Estimates for ideal, clean interfaces

compound, theory, remark, ideal work of separation [J/m^2]
I4/mmm TiGa3(101) on I-42d SiO2(001), surrogate r²SCAN+rVV10, this method failed a lab check: work of separation, 2.03
MoP(0001)/ZnGeO3(0001), surrogate r²SCAN+rVV10, this method failed a lab check: work of separation, 1.73
Zr3O(10-11)/Li(110), surrogate r²SCAN+rVV10, -, 1.79
HfH2(101)/LaGa2(10-12), surrogate r²SCAN+rVV10, -, 1.67
bcc W(100)/Pt3Si(10-1), surrogate r²SCAN+rVV10, -, 5.18
LaPb3(100)/Ba4As2O(001), surrogate r²SCAN+rVV10, this method failed a lab check: work of separation, 1.03
Fe(110) on VN(001), surrogate r²SCAN+rVV10, "this method has passed no lab check, and failed one on pairs that react", 3.23
Bi(0001) on MgF2(100), surrogate r²SCAN+rVV10, this method failed a lab check: a work of adhesion's change between two substrates, 0.2
Ti5Se4(100)/TiAl3(001), surrogate r²SCAN+rVV10, -, 1.4
hexagonal ZnS(0001)B/Ag3PS4(010), surrogate r²SCAN+rVV10, -, 0.36
CoAl(110)/CaSnF6(01-12), surrogate r²SCAN+rVV10, this method failed a lab check: work of separation, 0.55
Im-3m Li(100) on Im-3m Na(111), surrogate r²SCAN+rVV10, -, 0.6
IrO2(100)/RbNdSe2(10-14), surrogate r²SCAN+rVV10, this method failed a lab check: work of separation, 1.48
P63/mmc Ru(10-11) on I4/mmm ZrAl3(101), surrogate r²SCAN+rVV10, -, 4.44
Bi(0001) on Mo-terminated Mo3Si(110), surrogate r²SCAN+rVV10, "this method has passed no lab check, and failed one on pairs that react", 2.64
Ti5Si3(0001)/Cu2MgSiS4(010), surrogate r²SCAN+rVV10, this method failed a lab check: work of separation, 1.9